| crystal | symmetry | theory | bulk modulus [GPa] |
|---|---|---|---|
| LaNbO₄ | C2/c, no. 15 | ML-DFT-r2SCAN | 122 |
| Cs₂LiTaS₄ | P1̄, no. 2 | ML-r2SCAN+rVV10 | 17 |
| Hf2MoCu2 | P4/mbm | ML-DFT-r2SCAN | 158 |
| Ni₅Ge₇ | I4mm, no. 107 | ML-DFT-r2SCAN | 136 |